At the ML-DFT (r2SCAN) level, Sn2Rh3Y (P6mm) shows a shear elastic modulus of 72 GPa.